Machine-learning estimates, not calculations

| formula | theory | remark | work of separation W_sep [J/m^2] |
|---|---|---|---|
| tetragonal HfO₂ (001)/rhombohedral Sb₂Te₃ (0001) junction | surrogate r2SCAN+rVV10 | - | 0.37 |
| cubic ZrC (100)/W (100) (Im3̄m) junction | surrogate r2SCAN+rVV10 | - | 3.62 |
| tetragonal BaAu₂O₄ (110)/orthorhombic YAlO₃ (110) junction | surrogate r2SCAN+rVV10 | - | 1.56 |
| S-terminated 211 MAX-type Ti₂SC (0001) with an Ir (001) overlayer | surrogate r2SCAN+rVV10 | this method has passed no lab check, and failed one on pairs that react | 2.7 |
| hexagonal Co (0001)/monoclinic ZnWO₄ (110) junction | surrogate r2SCAN+rVV10 | this method failed a lab check: work of separation | 1.55 |
| cubic Ir (100)/cubic MgCu₂ (100) junction | surrogate r2SCAN+rVV10 | - | 4.31 |
| cubic Na₂Se (111)/tetragonal Ba₂SnO₄ (001) junction | surrogate r2SCAN+rVV10 | - | 0.63 |
| cubic Dy₂O₃ (110)/tetragonal Ga₂AsP (112) [zincblende (110)] junction | surrogate r2SCAN+rVV10 | - | 1.4 |
| F-43m AlSb(110) on P-43m Cu3VS4(110) | surrogate r2SCAN+rVV10 | - | 0.8 |
| orthorhombic Cr₃C (001)/trigonal Pr₂O₂Se (011̄1) junction | surrogate r2SCAN+rVV10 | this method failed a lab check: work of separation | 2.28 |
| rhombohedral NdAlO₃ (0001)/monoclinic CaAl₄O₇ (100) junction | surrogate r2SCAN+rVV10 | - | 2.09 |
| orthorhombic Ba₃P₄ (010)/cubic Rb₂Se (110) junction | surrogate r2SCAN+rVV10 | - | 0.6 |
| Pnma NiSi(111) on I41md TaP(101) | surrogate r2SCAN+rVV10 | - | 3.62 |
| cubic Rh (111)/tetragonal ZrSiO₄ (110) junction | surrogate r2SCAN+rVV10 | this method failed a lab check: work of separation | 1.09 |
| I41/amd SrCu2O2(100) on R-3 ZnSnF6(01-12) | surrogate r2SCAN+rVV10 | - | 0.68 |
| monoclinic Ni₅Ge₃ (100)/cubic Co₂FeAl (111) junction | surrogate r2SCAN+rVV10 | - | 4.07 |
| cubic NbN (100)/cubic MgAu (111) junction | surrogate r2SCAN+rVV10 | - | 1.47 |
| cubic Ta (110)/cubic KMgH₃ (110) junction | surrogate r2SCAN+rVV10 | this method failed a lab check: work of separation | 1.75 |
| tetragonal CuBSe₂ (110)/rhombohedral ZrCl₂ (0001) junction | surrogate r2SCAN+rVV10 | - | 0.22 |
| ilmenite-type ZnTiO₃ (101̄4) with a Nb (110) overlayer | surrogate r2SCAN+rVV10 | this method failed a lab check: a work of adhesion's change between two substrates | 2.7 |
| monoclinic Nb₆C₅ (110)/cubic LuMg (100) junction | surrogate r2SCAN+rVV10 | - | 3.55 |
| orthorhombic Ag₂SO₄ (001)/rhombohedral Ba₃As₂O₈ (0001) junction | surrogate r2SCAN+rVV10 | - | 0.6 |
| cubic Al (110)/monoclinic La₂SiO₅ (100) junction | surrogate r2SCAN+rVV10 | this method failed a lab check: work of separation | 0.96 |
| hexagonal V₂AlC (0001)/orthorhombic V₂C (110) junction | surrogate r2SCAN+rVV10 | - | 4.91 |
| Mg(0001) on ZnO(10−10) (wurtzite structure) | surrogate r2SCAN+rVV10 | this method failed a lab check: a work of adhesion's change between two substrates | 1.35 |
| orthorhombic Sc₂S₃ (001)/cubic ZnS (110) junction | surrogate r2SCAN+rVV10 | - | 1.14 |
| cubic HoN (100)/monoclinic In₆S₇ (001) junction | surrogate r2SCAN+rVV10 | - | 0.67 |
| rhombohedral GeTe (112̄0)/orthorhombic DyCl₃ (001) junction | surrogate r2SCAN+rVV10 | - | 0.17 |
| P-6m2 TaN(10-10) on R-3m KLaTe2(01-12) | surrogate r2SCAN+rVV10 | this method failed a lab check: work of separation | 0.4 |
| cubic Pd (110)/tetragonal MnPt (110) junction | surrogate r2SCAN+rVV10 | - | 3.98 |
| cubic Al (100)/tetragonal TaO₂ (110) junction | surrogate r2SCAN+rVV10 | - | 1.76 |
| hexagonal NbN (101̄1)/trigonal SnS₂ (0001) junction | surrogate r2SCAN+rVV10 | this method failed a lab check: work of separation | 2.91 |